Estimates for ideal, clean interfaces

Crystal  Method  Remark  Interface separation energy [J m⁻²]
P6/mmm LaCu2(0001) grown on P6_3/mmc Nb2GaC(0001)  surrogate r2SCAN+rVV10  -  3.97
Fm-3m LaS(100) on Fm-3m Mg2Sn(111)  surrogate r2SCAN+rVV10  this method failed a lab check: work of separation  1.03
Fm-3m HfC(100) grown on Pm-3m MgAg(100)  surrogate r2SCAN+rVV10  -  2.63
Fm-3m ZrO2(110) grown on R-3m B6O(01-12)  surrogate r2SCAN+rVV10  -  2.75